Values estimated by a neural network for materials that may not exist.

With ML-r2SCAN meta-GGA, we obtain for Y3Ga4Si6Ni10 (space group P1) an ε_2^inter(1 eV) of 30.7.

Calculations on intermetallic YMg₂Ru (space group Cmcm, #63) with ML-r2SCAN meta-GGA yield an ε_2^inter(1 eV) of 31.2.

Calculations on intermetallic Sr₂Rb₃Ga₂ (space group C2/m, #12) with ML-r2SCAN meta-GGA yield an ε_2^inter(1 eV) of 18.8.

With ML-r2SCAN meta-GGA, we obtain for ScReNi7Pd4Rh5 (space group P2/c) an ε_2^inter(1 eV) of 63.

Calculations on Y₂MoInC (yttrium molybdenum indium carbide) (space group P4/mmm, #123) with ML-r2SCAN meta-GGA yield an ε_2^inter(1 eV) of 22.1.

With ML-r2SCAN meta-GGA, we obtain for Ba₂Ta₄GaSb (barium tantalum gallium antimonide) (space group P3̄m1, #164) an ε_2^inter(1 eV) of 19.8.

With ML-r2SCAN meta-GGA, we obtain for Sr2Ga3Ge (space group P6/mmm) an ε_2^inter(1 eV) of 10.0.

Calculations on intermetallic Y₂Ir₃Al₉ (space group Cmcm, #63) with ML-r2SCAN meta-GGA yield an ε_2^inter(1 eV) of 12.0.

Calculations on Hf4N (space group Pm-3m) with ML-r2SCAN meta-GGA yield an ε_2^inter(1 eV) of 27.8.

With ML-r2SCAN meta-GGA, we obtain for Ge₃La₈Pd₁₆SbSi₁₂ (space group Cm, #8) an ε_2^inter(1 eV) of 28.5.

Calculations on K9Cu3O2 (space group P-3m1) with ML-r2SCAN meta-GGA yield an ε_2^inter(1 eV) of 5.41.

Calculations on intermetallic AlTi₂V (space group P4/mmm, #123) with ML-r2SCAN meta-GGA yield an ε_2^inter(1 eV) of 27.3.